Estimated by a model fitted to DFT

Formula; Theory; Remark; Interfacial work of separation [J/m2]
orthorhombic ScGe2 (010) on orthorhombic RuGa2 (111); ML-estimated r2SCAN+rVV10; this method failed a lab check: work of separation; 2.36
hexagonal MoC (10-10) on trirutile MgTa2O6 (100); ML-estimated r2SCAN+rVV10; this method failed a lab check: work of separation; 0.82
δ-NbN (100) on tetragonal PdHg (101); ML-estimated r2SCAN+rVV10; -; 1.71
tetragonal Ta2B (101) on rock-salt LaBi (100); ML-estimated r2SCAN+rVV10; -; 2.12
orthorhombic Pt3Ge2 (100) on X1-La2SiO5 (100); ML-estimated r2SCAN+rVV10; this method failed a lab check: work of separation; 1.23
Pm-3m ScF3(110) on R-3m Sr2NBr(10-14); ML-estimated r2SCAN+rVV10; -; 0.57
TiAl (101)/α-silicon nitride-type Si3N4 (0001) interface; ML-estimated r2SCAN+rVV10; this method failed its lab check; 2.88
ε-Cu15Si4 (100) on cubic HfC (100); ML-estimated r2SCAN+rVV10; -; 2.46
cubic Ir (110) on tetragonal Cu2S (101); ML-estimated r2SCAN+rVV10; this method failed a lab check: work of separation; 2.97
cubic CuCl (110) on hexagonal CuScO2 (11-20); ML-estimated r2SCAN+rVV10; -; 0.94
Im-3m Mo(110) on I4/mmm Sr2ZnN2(110); ML-estimated r2SCAN+rVV10; this method failed a lab check: work of separation; 2.36
Pm-3m LuMg(111) on Fm-3m HfB12(111); ML-estimated r2SCAN+rVV10; -; 4.74
monoclinic MgV2O6 (001) on orthorhombic Ca2Ge (001); ML-estimated r2SCAN+rVV10; -; 1.61
cubic YPt3 (100) on cubic Ca3SnO (110); ML-estimated r2SCAN+rVV10; this method failed a lab check: work of separation; 2.35
orthorhombic W2C (101) on fcc Ag (100); ML-estimated r2SCAN+rVV10; -; 2.71
tetragonal TiH2 (101) on hexagonal Mg (0001); ML-estimated r2SCAN+rVV10; -; 1.79
cubic LuS (100) on B2 TiRe (100); ML-estimated r2SCAN+rVV10; -; 2.86
cubic Co2MnSi (111) on rhombohedral KYS2 (0001); ML-estimated r2SCAN+rVV10; this method failed a lab check: work of separation; 0.47
cubic Ti2C (111) on orthorhombic CuTe (001); ML-estimated r2SCAN+rVV10; -; 2.7
tetragonal HfH2 (101) on hexagonal K3As (0001); ML-estimated r2SCAN+rVV10; this method failed a lab check: work of separation; 0.45
Cmcm SrSn(001) on Cmcm ScGe(001); ML-estimated r2SCAN+rVV10; -; 1.04
cubic LaPt2 (110) on cubic V3Ge (110); ML-estimated r2SCAN+rVV10; -; 4.18
cubic V3Si (100) on tetragonal TiAl (001); ML-estimated r2SCAN+rVV10; -; 4.37
Pm-3m SrHg(111) on P63/mmc Ta3AlC2(0001); ML-estimated r2SCAN+rVV10; -; 2.54
Y (0001)/YTaO4 (−111) interface; ML-estimated r2SCAN+rVV10; this method failed a lab check: a work of adhesion's change between two substrates; 1.87
P6/mmm ScB2(0001) on Pnma MoO3(100); ML-estimated r2SCAN+rVV10; this method failed a lab check: work of separation; 5.11
Al (111)/PtCoO2 (01−12) interface; ML-estimated r2SCAN+rVV10; this method has passed no lab check, and failed one on pairs that react; 2.72
fcc Ac (100) on hexagonal ScB2 (0001); ML-estimated r2SCAN+rVV10; -; 3.79
tetragonal CoPt (001) on hexagonal NdGa2 (0001); ML-estimated r2SCAN+rVV10; -; 4.04
Pnma TiSi(001) on P6/mmm SrAg5(11-21); ML-estimated r2SCAN+rVV10; -; 1.94
Pnma Pt2Ge3(201) on Pnma SrIn2O4(001); ML-estimated r2SCAN+rVV10; this method failed a lab check: work of separation; 1.74
orthorhombic Zr2Se (100) on orthorhombic YAlO3 (100); ML-estimated r2SCAN+rVV10; this method failed a lab check: work of separation; 1.29